Neural-network predictions for possibly hypothetical materials (not first-principles results):

formula  method  remark  density (d) [g/cm^3]
glassy ZnO-SnO₂-Ga₂O₃-SiO₂ (32.2 mol% SnO₂, 15.6 mol% SiO₂ and 11.1 mol% Ga₂O₃, balance ZnO)  ML-r²SCAN+rVV10  a learned potential made the glass  5.39